Estimates for ideal, clean interfaces

At the estimated r²SCAN+rVV10 level, cubic LuMg(110)/bcc Cs(110) shows a work of separation of 0.52 J/m². At the estimated r²SCAN+rVV10 level, Fm-3m Rh(100) on I4/mcm Ba3SiO5(110) (remark: this method failed a lab check: work of separation) shows a work of separation of 1.52 J/m². According to estimated r²SCAN+rVV10, cubic LaH2(111)/rhombohedral CuInO2(01-12) (remark: this method failed a lab check: work of separation) has a work of separation of 1.73 J/m². According to estimated r²SCAN+rVV10, cubic YIr2(100)/bcc Na(100) has a work of separation of 1.63 J/m². According to estimated r²SCAN+rVV10, tetragonal Y2BiO2(103)/hexagonal MoTe2(0001) (remark: this method failed a lab check: work of separation) has a work of separation of 0.49 J/m². At the estimated r²SCAN+rVV10 level, Ga(010) on top of ReO3(110) (remark: this method has passed no lab check, and failed one on pairs that react) shows a work of separation of 0.97 J/m². At the estimated r²SCAN+rVV10 level, tetragonal SrNb4O6(001)/tetragonal MnGa(001) shows a work of separation of 1.69 J/m². According to estimated r²SCAN+rVV10, P-6m2 WN(10-12) on F-43m CuI(110) (remark: this method failed a lab check: work of separation) has a work of separation of 1.93 J/m². According to estimated r²SCAN+rVV10, P212121 BaGeO3(001) on P63/mmc SrAgP(10-14) has a work of separation of 0.7 J/m². At the estimated r²SCAN+rVV10 level, Im-3m Nb(110) on P-31m InSiTe3(0001) (remark: this method failed a lab check: work of separation) shows a work of separation of 2.15 J/m². According to estimated r²SCAN+rVV10, B2 TiRe(100)/cubic ZrRu(100) has a work of separation of 5.7 J/m². At the estimated r²SCAN+rVV10 level, cubic YMg(100)/tetragonal CdZnTe2(001) [zincblende (100)] (remark: this method failed a lab check: work of separation) shows a work of separation of 1.92 J/m².